## MgTi4Ir5 (P4/mmm)
ML-r2SCAN results
unscreened free-carrier plasma energy ħω_p: 4.54 eV

## Ca2Rh3PdSn4 (P-4m2)
ML-r2SCAN results
unscreened free-carrier plasma energy ħω_p: 4.14 eV